ML-DFT-r2SCAN gives Co4Ti3Ge2Se3O11 (Cc) a mean lattice thermal conductivity with one isotope of each element at 300 K by the Boltzmann equation in r2SCAN of 5.4 W/(m K).
ML-r2SCAN+rVV10 predicts that Sr4TeSe3 (Pmm2) has a mean lattice thermal conductivity with one isotope of each element at 300 K by the Boltzmann equation in r2SCAN of 5.8 W/(m K).
ML-DFT-r2SCAN gives CdMgB26P2C8 (Pnma) (calculated at 300 K) an isotopically pure lattice thermal conductivity of 25.8 W/(m K).
ML-r2SCAN+rVV10 gives Bi2MgCs4 (C2/c) (temperature: 300) a mean lattice thermal conductivity with one isotope of each element at 300 K by the Boltzmann equation in r2SCAN of 0.316 W/(m K).